Slide 4: Cl9P2Sc at a glance
ML-estimated highest Raman-active frequency: 506 cm-1
Slide 4: AlZn3Ni6 at a glance
ML-estimated highest Raman-active frequency: 316 cm-1
Slide 4: Mn2Co2O7 at a glance
ML-estimated highest Raman-active frequency: 748 cm-1